Estimates from a network trained on simulations (not simulated directly)

silicon lanthanum oxynitride glass (La/(Si+La) = 0.23, N/(N+O) = 0.55) was studied in ML-r²SCAN+rVV10 (remark: a learned potential made the glass), where its formation energy equals -2.08 eV/atom.
a-TiO₂-Nb₂O₅-La₂O₃ (molar ratio 58.2:22.7:19.1) was studied in ML-r²SCAN+rVV10 (remark: a learned potential made the glass), where its formation energy equals -3.32 eV/atom.